formula, symmetry, functional, result
Se26H40SrN2O2, P-1, ML-r²SCAN+rVV10 shifted to the HSE06 gap, birefringence at long wavelengths 0.219
Na5Y3Bi6Te2O20, P2_1/c, ML-r2SCAN, reflectance below the gap 0.133